Surrogate-model predictions

Compound; Symmetry; Case; Method; Migration barrier [eV]
α-quartz GeO2; P3_121; diffusion of interstitial C, net charge 0; ML-predicted r²SCAN; 2.17
zinc-blende ZnS; F-43m; V_S-mediated Si_S diffusion, doubly positive; ML-predicted HSE06; 1.79
rock-salt ZrN; Fm-3m; V_N-mediated La_N diffusion; ML-predicted r²SCAN; 4.28
bulk 2H-WSe2; P6_3/mmc; diffusion of interstitial Pd, net charge 0; surrogate r²SCAN; 1.08
α-quartz SiO2; P3_221; diffusion of interstitial Pd, doubly positive; ML-HSE06; 0.5
bixbyite In2O3; Ia-3; diffusion of interstitial Mn, singly positive; ML-r²SCAN; 0.65
ZnSe; -; V_Zn-mediated La_Zn diffusion, singly negative; estimated HSE06; 1.77
zinc-blende BN; F-43m; diffusion of interstitial Au, singly positive; ML-r²SCAN; 1.27
3C-SiC; F-43m; V_Si-mediated Mn_Si diffusion, singly negative; ML-r²SCAN; 4.48
Ge; -; vacancy-mediated vanadium diffusion on the Ge sublattice, singly positive; estimated HSE06; 1.41
θ-Al2O3; C2/m; diffusion of interstitial C, net charge +4; ML-r²SCAN; 1.77
polar orthorhombic HfO2; Pca2_1; diffusion of interstitial Fe, doubly positive; ML-estimated r²SCAN; 2.37
CdTe; -; diffusion of interstitial Br, triply positive; estimated HSE06; 0.95
AlN; -; diffusion of interstitial Ti, singly positive; estimated r²SCAN; 2.18
cuprite Cu2O; Pn-3m; diffusion of interstitial Cr, triply positive; estimated r²SCAN; 0.77
InP; F-43m; Pd migration by the interstitial mechanism, zinc-blende, charge +1; ML-estimated r²SCAN; 0.49